Estimates, from a fitted model

For each compound: ML-estimated high-frequency relative permittivity; ML-estimated fundamental band gap [eV]; ML-estimated melting point T_m [K]; ML-estimated room-temperature thermal conductivity [W/mK]
Br10Ga2HgLi2 is 3.4 3.6 569 0.63
InKMn3Se5 is 5.8 2.0 1251 1.4
ZrPH (R-3m) is 12 1.1 1863 12
AsN is 6.9 2.1 882 19
Ca2MnO8P2 is 2.8 5.4 1486 2.3
HfBaMg3As4 is 9 0.9 1706 1.6
CaSr2PdO5 is 4.8 1.7 1913 2.2
B4Cu2O19Sr11 is 3.5 2.4 1787 2.3
Cs4AlTlPd6S10 is 5.7 1.6 1063 0.8
AlBiSe2Te is 11 0.8 1030 0.71
AlS is 5.9 2.6 1374 12
CsI0.05Br0.95 is 2.8 6.8 908 0.80
Ag4Cl3I is 4.2 2.7 696 0.29
NdO3Y is 4.1 5.4 2451 2.5
NNaSr (Pnma, no. 62) is 5.4 1.4 1137 2.9
Bi0.3Tb0.7I3 is 5.2 2.1 904 0.41